Estimates, from a fitted model

# ML-estimated Young's modulus [GPa]
Ti2N2Se is 197
CuIn [P63/mmc] is 91
Ba3CrO3F is 82
Er0.94Ho0.06 is 69
Nb2.37Mn0.63 is 148
La0.62Y0.38Ni5 is 168
HfZrSc4MoC6 is 309
Pb4Cl is 24.6